To the reader: each result here is what a machine-learned model estimates the named functional would give, not a calculation or measurement. Some random noise has been added.

[surrogate DFT (r2SCAN)] The segregation energy per dopant atom for the P_Ge substitutional defect at the interface that germanium (001) forms with strontium monosilicide (relaxed from COD 1538529) (remark: an idealized interface) is -1.75 eV.
For the E_b (neutral pair from neutral constituents, positive = bound) of fluorine replacing oxygen adjacent to an interstitial aluminum atom in anatase titanium dioxide (I4_1/amd), surrogate hybrid DFT (HSE06) yields -0.6 eV.
The surrogate r2SCAN+rVV10 functional places the work of separation (relaxed separated slabs minus the joined interface, per unit area, with the impurity on its preferred side) for the silver (001)/V-ended SrVO$_{3}$ (001) interface after the addition of Cl impurities at 1.1e15 cm⁻² (remark: this method has passed no lab check, and failed one on pairs that react) at about 1.49 J m⁻².
The surrogate r2SCAN+rVV10 value of the relaxed separation work for a film of nickel (001) on N-ended ε-TaN-structured tantalum nitride (11$\bar{2}$1) with a sheet density of 7.6e14 B atoms per cm² at the interface (remark: this method has passed no lab check, and failed one on pairs that react) is 2.9 J m⁻².
As for a C–Nb defect pair (C_{i}–Nb_{Ge}) in α-germanium, the Eb (neutral pair from neutral constituents, energy released on pairing) with surrogate hybrid DFT (HSE06) comes out at about 2.53 eV.
The value we adopt for the surrogate hybrid DFT (HSE06) binding energy of the complex for neutral defects (isolated defects minus complex) of Al on Si's site next to Na on Si's site in zinc-blende SiGe (F-43m, an ordered alloy) is about 0.69 eV.
For a hafnium atom occupying a gallium lattice site paired with a vanadium atom occupying a zinc lattice site in InGaZnO4 (P2/m, no. 10, atomically ordered alloy), the surrogate hybrid DFT (HSE06) binding energy E_b (energy released on pairing) for neutral defects is -0.2 eV.
Note that the surrogate r2SCAN+rVV10 film-substrate work of separation (including relaxation, with the impurity remaining on the surface where it is more stable) for the interface between palladium (001) and molybdenum monocarbide (10$\bar{1}$0) containing 10.9 atoms/nm² of N (remark: this method has passed no lab check, and failed one on pairs that react) is 2.6 J m⁻².
With exchange and correlation described by surrogate r2SCAN+rVV10, the relaxed separation energy per unit area for zinc metatitanate (0001) covered first with 1.5 F atoms per square nanometre and then with copper (111) (remark: this method failed a lab check: a work of adhesion's change between two substrates) is about 1.3 J m⁻².
Here the binding energy E_b (neutral defects, positive if bound) for substitutional lanthanum paired with substitutional oxygen in Si-I is given by surrogate hybrid DFT (HSE06) as 3.9 eV.
We consider one W atom in an interstitial position attached to the vacancy-dopant cluster AsV in diamond cubic Si (Fd-3m), for which the surrogate hybrid DFT (HSE06) trapping energy (energy released when the neutral cluster binds one more neutral interstitial) is 3.26 eV.
Using surrogate DFT (r2SCAN), we find that the relaxed work of adhesion for rhenium (0001) on dimolybdenum carbide (111) with S at a coverage of 0.73 ML where the two meet (remark: not checked against measurements) is 1.7 J m⁻².
Density functional theory with surrogate hybrid DFT (HSE06) puts the binding energy of the added interstitial for an interstitial O atom held at a vacancy whose nearest neighbours include four Sn in Si (remark: all defects neutral) at 0.59 eV.
